Compound, Functional, Electron barrier [eV]
interface between NiAl (110) and orthorhombic perovskite-structured LaScO3 (100), ML-r2SCAN+rVV10 with HSE06 band edges, 2.2
interface between Al (111) and SiO2 (111) (α-cristobalite type), ML-r2SCAN+rVV10 with HSE06 band edges, 4.1
interface between Bi (0001) and ilmenite-structured MgTiO3 (10−14), ML-r2SCAN+rVV10 with HSE06 band edges, 1.2
interface between Tl (0001) and orthorhombic perovskite-structured LaScO3 (001), ML-r2SCAN+rVV10 with HSE06 band edges, 2.4
interface between Cu (001) and Sr-terminated orthorhombic perovskite-structured SrHfO3 (101), ML-r2SCAN+rVV10 with HSE06 band edges, 2.4
interface between Ta (110) and β-YF3-structured YF3 (010), ML-r2SCAN+rVV10 with HSE06 band edges, 3.4
interface between In (101) and rock salt-structured LiCl (001), ML-r2SCAN+rVV10 with HSE06 band edges, 3.6
TiAl(101) on Sc2O3(110) (bixbyite structure), ML-r2SCAN+rVV10 with HSE06 band edges, 1.4
interface between Cu3Au (111) and wurtzite-structured AlN (11−20), ML-r2SCAN+rVV10 with HSE06 band edges, 3.1
interface between K (110) and fluorite-structured ThO2 (110), ML-r2SCAN+rVV10 with HSE06 band edges, 1.8
interface between Ti (0001) and spinel-structured ZnGa2O4 (001), ML-r2SCAN+rVV10 with HSE06 band edges, 0.3
interface between CoAl (110) and fluorite-structured BaF2 (111), ML-r2SCAN+rVV10 with HSE06 band edges, 3.0
interface between Cu (111) and wurtzite-structured BeO (10−10), ML-r2SCAN+rVV10 with HSE06 band edges, 5.3
interface between Ni (111) and rock salt-structured KBr (110), ML-r2SCAN+rVV10 with HSE06 band edges, 2.1
interface between Sb (0001) and zircon-structured HfSiO4 (100), ML-r2SCAN+rVV10 with HSE06 band edges, 2.7
interface between Ni (111) and antifluorite-structured Li2O (110), ML-r2SCAN+rVV10 with HSE06 band edges, 3.6
interface between Al (001) and X2 oxyorthosilicate-structured Y2SiO5 (−111), ML-r2SCAN+rVV10 with HSE06 band edges, 2.2
interface between Cu3Au (111) and rock salt-structured NaCl (001), ML-r2SCAN+rVV10 with HSE06 band edges, 3.2
interface between La (111) and matlockite-structured LaOCl (001), ML-r2SCAN+rVV10 with HSE06 band edges, 0.8
interface between Ag (111) and rutile-structured MgF2 (101), ML-r2SCAN+rVV10 with HSE06 band edges, 3.1
interface between Cu (001) and TiO2 (101) (anatase type), ML-r2SCAN+rVV10 with HSE06 band edges, 0.1
interface between Ir (001) and wurtzite-structured AlN (11−20), ML-r2SCAN+rVV10 with HSE06 band edges, 3.3
interface between Ag (111) and thortveitite-structured Y2Si2O7 (110), ML-r2SCAN+rVV10 with HSE06 band edges, 2.7
interface between Au (001) and orthorhombic perovskite-structured LaInO3 (001), ML-r2SCAN+rVV10 with HSE06 band edges, 2.2
interface between In (101) and X1 oxyorthosilicate-structured La2SiO5 (−101), ML-r2SCAN+rVV10 with HSE06 band edges, 2.5
interface between Pt (001) and fluorite-structured CaF2 (110), ML-r2SCAN+rVV10 with HSE06 band edges, 5.4
Ti(0001) on SiO2(0001) (quartz structure), ML-r2SCAN+rVV10 with HSE06 band edges, 2.1
Ag(111) on YF3(010) (β-YF3 structure), ML-r2SCAN+rVV10 with HSE06 band edges, 3.8
interface between Tl (0001) and Mg-terminated cubic perovskite-structured KMgF3 (001), ML-r2SCAN+rVV10 with HSE06 band edges, 4.1
interface between Bi (0001) and pseudobrookite-structured Ta3N5 (011), ML-r2SCAN+rVV10 with HSE06 band edges, 0.0
interface between Co (0001) and paratellurite-structured TeO2 (100), ML-r2SCAN+rVV10 with HSE06 band edges, 2.0
interface between TiAl (101) and thortveitite-structured Sc2Si2O7 (110), ML-r2SCAN+rVV10 with HSE06 band edges, 1.5